Estimates for ideal, clean interfaces

At the ML-predicted r2SCAN+rVV10 level, tetragonal IrO<sub>2</sub>(100) grown on cubic LaMg<sub>3</sub>(100) shows a work of separation of 4.81 J/m^2.